Neural-network predictions for known or invented materials (not first-principles results).

triclinic CoIn2Ti2Gd2SbO14 (space group P-1, No. 2); ML-r²SCAN+rVV10; α_V/3 at 300 K: 7.3 ppm/K
monoclinic CdCa3S4 (space group P2_1, No. 4); ML-r2SCAN; modulus of elasticity in shear: 18.9 GPa
SmAlO3 (space group Pnma); ML-r²SCAN, quasi-harmonic to first order; mean linear thermal expansion coefficient at 300 K from r2SCAN: 7.1 ppm/K
monoclinic NaBaKB4P2O13 (space group P2/c, No. 13); ML-r2SCAN; incompressibility: 54 GPa
Zr(0001)–SnS monolayer interface; ML-r²SCAN+rVV10 with HSE06 band edges (remark: this method failed a lab check); barrier height Φ_Bn: 1.06 eV
TiAl(101) on KBr(001) (rock salt structure); ML-r²SCAN+rVV10 with HSE06 band edges; barrier height Φ_Bn: 1.58 eV
orthorhombic ordered Hg0.5Zn0.5Te (space group Pmc2_1, No. 26); ML-HSE06; estimated band gap E_g: 1.01 eV
orthorhombic Ti2TmAgO6 (space group Pmn2_1, No. 31); ML-HSE06+D3 (remark: 4f levels left out); estimated band gap E_g: 3.34 eV
amorphous Te0.7Zr0.17B0.13O1.935; ML-r²SCAN+rVV10 (remark: a learned potential made the glass); gravimetric density: 5.16 g/cm³
cubic Pt (space group Fm-3m, No. 225), single antimony impurity atom; ML-r2SCAN; impurity solution energy relative to its pure element: -0.57 eV
monoclinic AgSiTe2 (space group Pc, No. 7); ML-r²SCAN+rVV10; estimated band gap E_g: 1.32 eV
Fe2PbC (space group P63/mmc), (10-11) surface; ML-r2SCAN; surface formation energy: 0.99 J/m²
monoclinic Ga16PtNi7S32 (space group C2/m, No. 12), V_S; ML-r²SCAN with HSE06 band edges (remark: further charges may be stable); E(-/0) - E_VBM: 1.01 eV
amorphous Hf0.5Al0.4Y0.1O1.75; ML-r²SCAN+rVV10 (remark: a learned potential made the glass); elastic modulus: 149 GPa
trigonal AcLaO2Te (space group P3m1, No. 156); ML-r²SCAN+rVV10; electron effective mass: 0.77 mₑ
monoclinic C12H12N4 (space group C2/c, No. 15); ML-DD-r²SCANH with spin-orbit coupling; estimated band gap E_g: 5.54 eV